Estimates for ideal, clean interfaces

[surrogate r2SCAN+rVV10] film of cubic ScSb(100) on rhombohedral CaCO₃(10-14) (remark: this method failed a lab check: work of separation): work of separation = 0.48 J/m²
[surrogate r2SCAN+rVV10] film of cubic Rh(100) on tetragonal Hf₂Ge(101): work of separation = 5.27 J/m²
[surrogate r2SCAN+rVV10] film of orthorhombic ScSi(010) on rhombohedral CsICl₂(01-12) (remark: this method failed a lab check: work of separation): work of separation = 1.79 J/m²
[surrogate r2SCAN+rVV10] film of hexagonal WN(10-10) on orthorhombic Rb₂PtS₂(011) (remark: this method failed a lab check: work of separation): work of separation = 0.56 J/m²
[surrogate r2SCAN+rVV10] RuAl(110)/Sr-ended SrMoO₃(001) stack (remark: this method has passed no lab check, and failed one on pairs that react): work of separation = 1.21 J/m²
[surrogate r2SCAN+rVV10] La(111)/OsO₂(101) stack (remark: this method has passed no lab check, and failed one on pairs that react): work of separation = 4.38 J/m²
[surrogate r2SCAN+rVV10] film of cubic Ac(110) on tetragonal Ir₃Si(001): work of separation = 3.56 J/m²
[surrogate r2SCAN+rVV10] film of cubic Al(111) on tetragonal Dy₂O₂Te(103) (remark: this method failed a lab check: work of separation): work of separation = 0.99 J/m²
[surrogate r2SCAN+rVV10] Ni(111) on TeO2(101) (paratellurite structure) (remark: this method failed a lab check: a work of adhesion's change between two substrates): work of separation = 1.36 J/m²
[surrogate r2SCAN+rVV10] film of orthorhombic RuB₂(110) on rhombohedral Ni₃Se₂(10-11): work of separation = 1.88 J/m²
[surrogate r2SCAN+rVV10] film of cubic GaP(110) on monoclinic Bi₂In₄S₉(100): work of separation = 0.7 J/m²
[surrogate r2SCAN+rVV10] film of tetragonal ZrAl₃(001) on hexagonal Zr₅Ge₃(10-10): work of separation = 3.39 J/m²